| Compound | Space group | Functional | Predicted energy gap [eV] |
|---|---|---|---|
| GaZnAsS | R3m | an ML model of an optimally tuned hybrid with spin-orbit coupling | 2.08 |